Nd4MnOSe6 [P63mc, hexagonal]; ML-r2SCAN and HSE06; n_max − n_min 0.04